Rough figures, taken from calculations and perturbed at random.

For a system consisting of the AlAs–InGaP (43.75% In) heterointerface (substrate: GaAs(001)), the approximate HSE06 + SOC conduction-band edge of In0.4375Ga0.5625P above that of AlAs is about -0.2 eV.
Question: For the Ge/Si(001) heterostructure with an interfacial Ge or Si atom replaced by In (1.69×10¹⁴ cm⁻²), what is the E(impurity in Ge) − E(impurity in Si) in approximate HSE06? Answer: about -0.50 eV.
For a Na2O(110)/CdZnTe2(100) [zincblende (110)] heterostructure, we find the approximate r²SCAN+rVV10 with HSE06 band edges conduction-band edge of Na2O above that of CdZnTe2 to be about 0.73 eV.
For an oxygen interstitial adjacent to zirconium replacing indium in c-In2O3, the approximate HSE06 binding energy (neutral pair from neutral constituents, energy cost of separating the pair) is 0.73 eV.
This section concerns an arsenic monovacancy adjacent to zinc replacing gallium in GaAs (remark: v_As can rearrange into a lower defect), whose binding energy (Zn_Ga⁻ + V_As³⁺ → (Zn_Ga-V_As)²⁺, energy cost of separating the pair) in approximate r2SCAN is 1.09 eV.
The transition level (3+/4+) above Ev obtained with approximate r2SCAN for sodium replacing magnesium adjacent to nitrogen replacing oxygen in MgO (remark: N_O–Na_Mg(+4) may not be converged) is -0.69 eV.
Note that the approximate r2SCAN grain boundary segregation free energy for gallium in iridium at 400 K is about -0.60 eV.
For the metastable donor level (0/+) below Ec of an aluminum monovacancy adjacent to hafnium replacing aluminum in rhombohedral LaAlO3 (#167) (remark: the host may rearrange around Hf_Al–v_Al(+1)), approximate HSE06 yields 3.9 eV.
